Estimates for ideal, clean interfaces

I4/mmm ZrH2(112) on Pmn21 Cu3PSe4(110) by ML-predicted r2SCAN+rVV10 (remark: this method failed a lab check: work of separation) => ideal work of separation 1.5 J/m2